Surrogate-model predictions

We ran estimated r2SCAN+rVV10 on rhombohedral Ti2O3(0001) on top of tetragonal WSi2(101) and found that its work of separation is 2.3 J/m².
We ran estimated r2SCAN+rVV10 on Im-3m K(110) on Fm-3m HfO2(111) (remark: this method failed a lab check: work of separation) and found that its work of separation is 0.6 J/m².
When orthorhombic CsO(011) on top of trigonal La2O2Se(0001) is calculated with estimated r2SCAN+rVV10, the work of separation is 0.2 J/m².
We ran estimated r2SCAN+rVV10 on Pnma IrGe(001) on Fm-3m PaN(100) and found that its work of separation is 2.8 J/m².